Estimates, from a fitted model

# ML-estimated bandgap [eV]; ML-estimated heat of formation [eV atom⁻¹]; ML-estimated high-frequency dielectric constant; ML-estimated Debye characteristic temperature [K]
LiI$_{0.2}$Br$_{0.8}$O$_{3}$ = 4.64 -0.79 3.16 304
ScCu$_{0.75}$Zn$_{0.25}$O$_{2}$ = 3.43 -2.71 4.76 466
Mn2TeSe6 = 1.19 -0.42 12.3 204
Mg0.31Mn0.69GeN2 (Pna21) = 2.68 -0.52 5.1 564
RbCs0.28Li0.72Br2 = 6.48 -1.96 2.58 150
Co$_{0.44}$Zn$_{0.56}$TiO$_{3}$ = 2.33 -2.61 4.92 541
Li4Al4Si19 = 0.79 -0.08 14.7 569
Al$_{3}$O$_{20}$RbSc$_{9}$Tl = 4.74 -3.51 3.75 563
AlNiLa$_{3}$S$_{7}$ = 1.92 -1.93 5.8 289
CdS$_{0.93}$Se$_{0.07}$ = 2.32 -0.78 5.3 214
CsGd$_{0.02}$Dy$_{0.98}$ZnTe$_{3}$ = 1.78 -1.25 6.3 148
SnLu$_{2}$S$_{5}$ = 1.53 -1.61 7.7 281
Y$_{8}$Sb$_{2}$Se$_{15}$ = 1.32 -1.70 8.9 240
SnBi2Te3.8Se0.2 = 0.21 -0.26 34.5 153
As$_{2}$Rh$_{0.97}$Ru$_{0.03}$ = 1.02 -0.49 25.0 414
Sn0.92Sc0.08S2 (P42/mnm) = 2.03 -0.62 7.0 263
In$_{0.03}$TePb$_{0.97}$ = 0.34 -0.36 31.5 167
ZnIn$_{2}$Se$_{3.09}$Te$_{0.91}$ = 1.71 -0.66 7.0 202
Ge$_{3}$WO$_{6}$ (C2/c, #15) = 2.37 -1.66 4.14 314
potassium tetratitanate = 3.30 -3.10 4.15 533
GdAgSeO = 2.13 -2.08 7.0 246
Co$_{3}$Ti$_{8}$Ta$_{2}$MgO$_{25}$ = 2.13 -2.94 5.1 560
Ba$_{3}$SmInS$_{5.4}$O$_{0.6}$ = 2.86 -2.15 5.3 240
K2NiGe3Se8 = 1.66 -0.63 5.7 175